Estimates, from a fitted model

For each compound: ML-estimated fundamental band gap [eV]; ML-estimated static dielectric constant; ML-estimated Debye temperature [K]; ML-estimated electronic dielectric constant; ML-estimated rigidity modulus [gigapascals]
Rb9La3MoP6Se26: 1.79, 10.0, 150, 5.1, 9
orthorhombic CsTb2TlSe4 (Cmcm): 1.86, 15.8, 180, 6.3, 22
Mg3Mn2Ag3P3Se14: 2.02, 10.4, 200, 6.6, 17
CeNb2PrO8: 3.27, 21.5, 390, 4.4, 52
Na2HfSeO6: 3.82, 16.5, 490, 3.4, 68
NaYS1.68Te0.32: 3.22, 12.4, 310, 5.0, 28
GdTlSe2: 1.61, 22.5, 180, 8, 22
Sn2SbSe0.22I3O1.78: 1.67, 24.6, 140, 7.2, 11